Surrogate-model predictions

We ran ML-HSE06 on aluminum on a lattice site complexed with nickel at an interstitial site (Al$_\text{Ge}$–Ni$_\text{i}$) in diamond-cubic Ge in Fd$\bar{3}$m, #227 and found that its binding energy E$_{b}$ (Al$_\text{Ge}^{-1}$ + Ni$_\text{i}^{0}$ + h⁺ → (Al$_\text{Ge}$-Ni$_\text{i}$)$^{0}$, positive if bound) is 0.46 eV.
When vacancy-mediated arsenic diffusion on the indium sublattice in cubic In$_{2}$O$_{3}$ in Ia$\bar{3}$, #206 (bixbyite, q = -1) is calculated with estimated HSE06, the migration barrier is 2.87 eV.
We ran surrogate HSE06 on rhenium replacing aluminum complexed with the oxygen self-interstitial (Re$_\text{Al}$–O$_\text{i}$) in rhombohedral perovskite LaAlO$_{3}$ and found that its binding energy E$_{b}$ (Fermi level at the conduction band minimum, positive if bound) is 0.26 eV.
We ran ML-predicted HSE06 on calcium replacing silicon complexed with sodium replacing silicon (Ca$_\text{Si}$–Na$_\text{Si}$) in β-Si$_{3}$N$_{4}$ (remark: shallow levels aren't counted) and found that its (-2/-1) charge transition level above the VBM is 2.33 eV.
We ran ML-HSE06 on interstitial Cr next to interstitial F in h-BN in P63/mmc and found that its binding energy E$_{b}$ (neutral pair from neutral constituents, positive if bound) is 4.93 eV.
We ran ML-predicted r2SCAN on vacancy-mediated lutetium diffusion on the tungsten sublattice in cubic W in Im$\bar{3}$m, #229 (bcc) and found that its migration barrier is 2.08 eV.
When germanium replacing tungsten complexed with nitrogen replacing selenium (Ge$_\text{W}$–N$_\text{Se}$) in 2H-WSe$_{2}$ is calculated with ML-predicted HSE06, the binding energy E$_{b}$ (Fermi level at the valence band maximum, positive if bound) is -0.05 eV.
When aluminum replacing germanium complexed with titanium replacing germanium (Al$_\text{Ge}$–Ti$_\text{Ge}$) in hexagonal GeO$_{2}$ is calculated with ML-estimated HSE06, the binding energy E$_{b}$ (Al$_\text{Ge}^{+1}$ + Ti$_\text{Ge}^{0}$ → (Al$_\text{Ge}$-Ti$_\text{Ge}$)$^{+1}$, positive if bound) is 0.34 eV.
When arsenic replacing silicon complexed with sulfur replacing carbon (As$_\text{Si}$–S$_\text{C}$) in 4H-SiC in P6$_{3}$mc, #186 is calculated with estimated HSE06, the binding energy E$_{b}$ (Fermi level at the conduction band minimum, positive if bound) is 1.05 eV.
When lithium replacing aluminum complexed with a missing oxygen atom (Li$_\text{Al}$–v$_\text{O}$) in α-Al$_{2}$O$_{3}$ in R$\bar{3}$c, #167 is calculated with ML-estimated HSE06 (remark: shallow levels aren't counted), the (0/+1) charge transition level below the CBM is 7.36 eV.
When gallium replacing calcium complexed with tungsten replacing calcium (Ga$_\text{Ca}$–W$_\text{Ca}$) in cubic CaF$_{2}$ in Fm$\bar{3}$m, #225 is calculated with ML-HSE06, the binding energy E$_{b}$ (Ga$_\text{Ca}^{-1}$ + W$_\text{Ca}^{-1}$ → (Ga$_\text{Ca}$-W$_\text{Ca}$)$^{-2}$, positive if bound) is 0.85 eV.
When beryllium replacing molybdenum complexed with selenium replacing sulfur (Be$_\text{Mo}$–Se$_\text{S}$) in molybdenite (MoS$_{2}$) in P6$_{3}$/mmc, #194 is calculated with ML-HSE06 (remark: shallow levels aren't counted), the (-2/-1) charge transition level below the CBM is 0.83 eV.
When helium interstitial migration in monoclinic Ga$_{2}$O$_{3}$ in C2/m, #12 (β-phase, q = +2) is calculated with ML-r2SCAN, the migration barrier is 0.77 eV.
We ran ML-r2SCAN on ruthenium interstitial migration in cubic ZnSe in F$\bar{4}$3m, #216 (zinc-blende, q = +4) and found that its migration barrier is 1.47 eV.
When copper at an interstitial site complexed with potassium at an interstitial site (Cu$_\text{i}$–K$_\text{i}$) in α-quartz SiO$_{2}$ in P3$_{2}$21, #154 is calculated with ML-HSE06, the binding energy E$_{b}$ (neutral pair from neutral constituents, positive if bound) is 4.17 eV.
When vacancy-mediated silicon diffusion on the phosphorus sublattice in cubic GaP in F$\bar{4}$3m, #216 (zinc-blende, q = 0) is calculated with estimated r2SCAN, the migration barrier is 2.74 eV.